AgO8ScSe2 in P2_12_12, No. 18, at 300 kelvin by ML-r2SCAN → CV 2.23 MJ/(m³ K)
CuSn2Th in P4/nmm, No. 129 by ML-r2SCAN → ε2^inter(2 eV) 20.5
TmH23C19Br4O6 in P-1, No. 2 by ML-HSE06 (remark: 4f levels left out) → estimated Eg^dir 4.37 eV
NbPdPt2Si2 in P-3m1 by ML-r2SCAN → rms Fermi velocity ⟨v_F²⟩^(1/2) 4.90 ×10⁵ m/s
La3CdAlS7 in P63, (10-10) surface by ML-r2SCAN → mean tensile surface stress (τ11 + τ22)/2 0.47 N/m
Al8Bi4Mo3O32V in Pc, No. 7 by ML-r2SCAN → E(VB) − E(VB−1) in the spin channel of the valence-band maximum 0.159 eV
Hf6Ga2P in P-62m by ML-r2SCAN → longitudinal sound velocity vL 4.51 km s⁻¹
HfMg2 in P6/mmm, No. 191 by ML-r2SCAN → Young's modulus of elasticity 117 GPa
Au9La2Pd in Cmmm, No. 65 by ML-r2SCAN → binding energy per atom relative to free atoms (SOC included) 4.20 eV per atom
BaMnSn3O9 in P-6c2 by ML-r2SCAN+U → 33 component of the elastic stiffness tensor in Voigt notation 197 GPa
YSc3N2S2 in P3m1 by ML-r2SCAN → 44 component of the elastic stiffness tensor in Voigt notation 110.9 GPa
BiIn5La4Te8 in P6_3/mmc, No. 194 by ML-r2SCAN+rVV10 → light transmittance τv of a 10 nm layer 34.7 %
OZr4 in I4/m, No. 87 by ML-r2SCAN → mean imaginary part of the interband dielectric function from 800 to 2500 nm 38.1
ZrGaAl2 in I4/mmm by ML-r2SCAN → mean atomic volume 17.3 Å^3/atom
CaPb2S3 in Immm, No. 71 by ML-r2SCAN+rVV10 → DOS effective mass m*_DOS (holes) 0.40 m_e
magnesium indium selenide in Imma, No. 74 by ML-r2SCAN → max. phononic bandgap width 5 cm^-1